ZnS<sub>1−x</sub>Se<sub>x</sub> (x = 0.0625)/ZnS<sub>1−x</sub>Se<sub>x</sub> (x = 0.25) interface, (110) orientation, at the in-plane lattice constant of Zn<sub>0.5</sub>Mg<sub>0.5</sub>S
functional: ML-HSE06+SOC
remark: this method failed a lab check
conduction band offset ΔE<sub>c</sub> (positive if lower in ZnS<sub>0.9375</sub>Se<sub>0.0625</sub>): -0.01 eV

Al<sub>x</sub>Ga<sub>1−x</sub>P (x = 0.0625)/ZnSe interface, (001) orientation, at the in-plane lattice constant of GaAs
functional: ML-HSE06+SOC
remark: this method failed a lab check
conduction band offset ΔE<sub>c</sub> (positive if lower in Al<sub>0.0625</sub>Ga<sub>0.9375</sub>P): 0.06 eV

Si<sub>1−x</sub>Ge<sub>x</sub> (x = 0.25)/Si<sub>1−x</sub>Ge<sub>x</sub> (x = 0.34375) interface, (001) orientation, at the in-plane lattice constant of Si
functional: ML-HSE06+SOC
remark: this method failed a lab check
conduction band offset ΔE<sub>c</sub> (positive if lower in Si<sub>0.75</sub>Ge<sub>0.25</sub>): 0.03 eV

In<sub>0.375</sub>Al<sub>0.0625</sub>Ga<sub>0.5625</sub>As/ZnSe interface, (001) orientation, at the in-plane lattice constant of Ge
functional: ML-HSE06+SOC
remark: this method failed a lab check
conduction band offset ΔE<sub>c</sub> (positive if lower in In<sub>0.375</sub>Al<sub>0.0625</sub>Ga<sub>0.5625</sub>As): 0.36 eV

Hg<sub>x</sub>Cd<sub>1−x</sub>S (x = 0.0625)/Zn<sub>x</sub>Cd<sub>1−x</sub>Se (x = 0.5625) interface, (110) orientation, at the in-plane lattice constant of GaAs
functional: ML-HSE06+SOC
remark: this method failed a lab check
conduction band offset ΔE<sub>c</sub> (positive if lower in Hg<sub>0.0625</sub>Cd<sub>0.9375</sub>S): 0.42 eV

In<sub>0.1875</sub>Ga<sub>0.8125</sub>As<sub>0.0625</sub>Sb<sub>0.9375</sub>/In<sub>0.125</sub>Al<sub>0.75</sub>Ga<sub>0.125</sub>As<sub>0.625</sub>Sb<sub>0.375</sub> interface, (001) orientation, at the in-plane lattice constant of In<sub>0.6</sub>Ga<sub>0.4</sub>As
functional: ML-HSE06+SOC
remark: this method failed a lab check
conduction band offset ΔE<sub>c</sub> (positive if lower in In<sub>0.1875</sub>Ga<sub>0.8125</sub>As<sub>0.0625</sub>Sb<sub>0.9375</sub>): 0.23 eV

CdTe/Hg0.375Cd0.625Se0.5625Te0.4375 on Hg0.625Zn0.375Te(001)
functional: ML-HSE06+SOC
remark: this method failed a lab check
conduction band offset ΔE<sub>c</sub> (positive if lower in CdTe): -0.86 eV

Ge/ZnS interface, (110) orientation, at the in-plane lattice constant of In<sub>0.25</sub>Ga<sub>0.75</sub>As
functional: ML-HSE06+SOC
remark: this method failed a lab check
conduction band offset ΔE<sub>c</sub> (positive if lower in Ge): 0.10 eV

Zn<sub>x</sub>Cd<sub>1−x</sub>Te (x = 0.25)/Zn<sub>x</sub>Mg<sub>1−x</sub>Te (x = 0.375) interface, (110) orientation, at the in-plane lattice constant of CdTe
functional: ML-HSE06+SOC
remark: this method failed a lab check
conduction band offset ΔE<sub>c</sub> (positive if lower in Zn<sub>0.25</sub>Cd<sub>0.75</sub>Te): 0.56 eV

AlP/Al<sub>x</sub>Ga<sub>1−x</sub>As (x = 0.6875) interface, (001) orientation, at the in-plane lattice constant of InP
functional: ML-HSE06+SOC
remark: this method failed a lab check
conduction band offset ΔE<sub>c</sub> (positive if lower in AlP): 0.48 eV

Si<sub>1−x</sub>Sn<sub>x</sub> (x = 0.0625)/Si<sub>1−x</sub>Ge<sub>x</sub> (x = 0.15625) interface, (001) orientation, at the in-plane lattice constant of GaAs
functional: ML-HSE06+SOC
remark: this method failed a lab check
conduction band offset ΔE<sub>c</sub> (positive if lower in Si<sub>0.9375</sub>Sn<sub>0.0625</sub>): -0.01 eV

GaAs<sub>1−x</sub>Sb<sub>x</sub> (x = 0.875)/InSb interface, (110) orientation, at the in-plane lattice constant of InSb
functional: ML-HSE06+SOC
remark: this method failed a lab check
conduction band offset ΔE<sub>c</sub> (positive if lower in GaAs<sub>0.125</sub>Sb<sub>0.875</sub>): 0.48 eV